Surrogate-model predictions

compound & functional & remark & work of separation W$_{sep}$ [J m⁻²] \\
\hline
YSb(100) [Fm-3m]/V$_{2}$O$_{5}$(001) [P2$_{1}$/m] & ML-r2SCAN+rVV10 & this method failed a lab check: work of separation & 1.12 \\